formula & space group & case & functional & remark & result \\
\hline
Hf–Nb–Si–O glass (24.1 at.% Hf, 4.2 at.% Nb, 4.2 at.% Si and 67.4 at.% O) & - & - & ML-r2SCAN & a learned potential made the glass & static dielectric constant 16.9 \\
BiSiSbO$_{6}$ & P312 & - & ML-r2SCAN & without LO-TO splitting & highest zone-center phonon 755 cm⁻¹ \\
Ce$_{4}$AmV$_{12}$O$_{37}$ & Pm$\bar{3}$m & - & ML-r2SCAN & - & plasma frequency 0.34 eV \\
PbSiSe glass (atomic ratio Pb:Si:Se = 43:12:45) & - & - & an ML model of a learned potential & - & density 5.09 g/cm³ \\
Ca5In4Ga6S20 & Amm2 & - & ML-r2SCAN & - & electronic permittivity by r2SCAN 5.33 \\
TlY2GdO7 & P21/c & - & ML-HSE06 & - & predicted band gap 2.97 eV \\
TlAsO$_{2}$(010) & Pca2$_{1}$ & from the bulk band edges & ML-r2SCAN & - & ionization energy 5.38 eV \\
Cs$_{3}$Pt$_{4}$Pb$_{4}$(310) & I$\bar{4}$3m & - & ML-r2SCAN & - & surface energy 0.39 J/m² \\